ML-r²SCAN predicts that NaBaAlF6 (space group #57) has a bulk modulus of 58 GPa.
ML-r²SCAN gives SrZnGe (space group #109) a bulk modulus of 51.7 GPa.
ML-r²SCAN predicts that Zn16Pb5Au24 (space group #139) has a bulk modulus of 100 GPa.
ML-r²SCAN predicts that Ta5AuC4 (space group R-3m) has a bulk modulus of 277 GPa.
ML-r²SCAN predicts that Sn4Ru7Si6 (space group #229) has a bulk modulus of 189 GPa.
ML-r²SCAN gives ScMgGaAl (space group #47) a bulk modulus of 76 GPa.
ML-PBEsol gives Ta3MoSn2C (space group #227) a bulk modulus of 203 GPa.
ML-r²SCAN gives Ta4Al3InO16 (space group P-1) a bulk modulus of 226 GPa.